Estimated by a model fitted to DFT

{"formula": "monoclinic HfO2", "case": "nearest-neighbour pair of P occupying one O site and Li occupying one Hf site", "xc": "surrogate HSE06", "remark": "shallow levels aren't counted", "0/-2 level relative to the VBM [eV]": 3.46}